Properties predicted by machine learning for materials that may not exist.

Calculations on a (111)-oriented RhCaSr2O6 surface in P21/c, monoclinic with ML-DFT (r2SCAN) yield an ionisation energy of 5.43 eV. With ML-HSE06 + SOC, we obtain for the junction between InSb and In0.1875Al0.625Ga0.1875As0.25Sb0.75, pseudomorphic on CdSe(001) (remark: this method failed a lab check) a VBM of InSb relative to In0.1875Al0.625Ga0.1875As0.25Sb0.75 of 0.69 eV.